Values estimated by a neural network for real and hypothetical materials:

[ML-r2SCAN+rVV10] Ba2N2Te in C2/c: density of states effective mass for electrons = 1.73 m₀
[ML-r²SCAN] CsInO2 in Pbca: density of states effective mass for electrons = 0.34 m₀
[ML-r2SCAN+rVV10] PaHTe2 in R3m, rhombohedral: density of states effective mass for electrons = 9.2 m₀
[ML-r²SCAN] Rb2CdPu3O12 in P2221, orthorhombic: density of states effective mass for electrons = 8.1 m₀
[ML-r²SCAN] ScBiGeO5 in Pbca, orthorhombic: density of states effective mass for electrons = 0.79 m₀
[ML-r2SCAN+U] CaAl2MoO6 in P2/c, monoclinic: density of states effective mass for electrons = 8.6 m₀
[ML-r2SCAN+rVV10] ordered Li0.5Na0.5Br3 in C2/m, monoclinic: density of states effective mass for electrons = 2.21 m₀
[ML-r²SCAN] NaNCl6 in R-3m, rhombohedral: density of states effective mass for electrons = 1.38 m₀
[ML-r2SCAN+rVV10] K2BiSm2S6 in C2/m, monoclinic: density of states effective mass for electrons = 4.5 m₀
[ML-r²SCAN] RaCaMgWO6 in C2/c: density of states effective mass for electrons = 2.46 m₀
[ML-r2SCAN+rVV10] TlPtThTe3 in Cmcm, orthorhombic: density of states effective mass for electrons = 1.65 m₀
[ML-r²SCAN] Li16Ta2ON8 in R-3, rhombohedral: density of states effective mass for electrons = 1.46 m₀
[ML-r²SCAN] AsSi in I41/acd, tetragonal: density of states effective mass for electrons = 0.83 m₀
[ML-r²SCAN] TeN2 in P-1, triclinic: density of states effective mass for electrons = 1.97 m₀
[ML-r²SCAN] La2Sn2Se5 in P42/m, tetragonal: density of states effective mass for electrons = 0.80 m₀
[ML-r²SCAN] RbBeInSe3 in Cmcm, orthorhombic: density of states effective mass for electrons = 0.267 m₀
[ML-r2SCAN+rVV10] Na3Sr2NpTe6 in C2/m, monoclinic: density of states effective mass for electrons = 4.4 m₀
[ML-r2SCAN+rVV10] SnBrI in Pnma: density of states effective mass for electrons = 1.12 m₀
[ML-r2SCAN+rVV10] Tl2OsBr4Cl2 in C2/m, monoclinic: density of states effective mass for electrons = 5.9 m₀
[ML-r2SCAN+rVV10] K8HBr3Cl4 in R-3m, rhombohedral: density of states effective mass for electrons = 0.66 m₀
[ML-r²SCAN] LaCuSnSeTe2 in Cmcm, orthorhombic: density of states effective mass for electrons = 1.20 m₀
[ML-r2SCAN+rVV10] Cs8HBr4F3 in R-3m, rhombohedral: density of states effective mass for electrons = 0.66 m₀
[ML-r²SCAN] BeAs2 in I4122, tetragonal: density of states effective mass for electrons = 0.54 m₀
[ML-r²SCAN] GeNb2O7 in Pnma, orthorhombic: density of states effective mass for electrons = 1.84 m₀